GeSi₆₄ (P4̄3m), (110)-oriented surface by ML-r2SCAN meta-GGA -> r²SCAN adsorption energy of Cl -1.7 eV
Ti₂BPd₄Pt₃ (P3̄1m), (0001)-oriented surface by ML-RPBE -> energy of hydrogen adsorption with the revised Perdew–Burke–Ernzerhof (RPBE) functional -0.2 eV
Ta₁₆B₁₅ (C2), (001)-oriented surface by ML-r2SCAN meta-GGA -> r²SCAN adsorption energy of COOH -2.9 eV
Ca₄ReN₄ (P1̄), (101)-oriented surface by ML-RPBE -> ΔE_ads(OH) at the RPBE level -2.0 eV